Estimates, from a fitted model

Columns: ML-estimated thermal conductivity k [W m⁻¹ K⁻¹]; ML-estimated bulk modulus [gigapascals]; ML-estimated shear modulus μ [GPa]
CeRb4As12 (#204) 0.96 22.7 13.0
SrBa2Sb2 1.36 26.8 14.2
Ni2P2Pd 25.4 166 59
In1.92Ga0.08PbS4 0.90 52 25.8
Hf6NiBi2 11.3 117 62
AsMnS3 2.80 32.0 19.5
Cs2S7Se2 (#74) 0.77 10.8 6.2
Rb5SbPdSe5 0.52 19.2 9.0
BaAl2Se4 1.41 31.9 18.7
Sr2GeS4 (#11) 1.37 38.0 18.2
Cd0.92Be0.08O 5.0 133 37.6
CsSm(MoS4)2 1.19 22.0 10.8
AsSrF7 1.45 38.7 18.8
KAs3Zn4 1.66 37.8 19.2
ZnGaGeP3 16.4 79 51
As2FeLu6 2.34 77 42.2
Ti2Cu2Sn4Se11S 0.82 39.6 19.0
MgZr2Ni2 14.1 105 31.0
TiNb3Se8 2.45 52 28.4
SrBiPbSe3F 0.67 42.9 22.5
RbYbI3 0.57 16.1 8.2
Rb3Sb2I6Cl3 0.302 13.7 6.8
Sr2CuRuO5 2.60 124 52
TiCrSb 4.83 104 55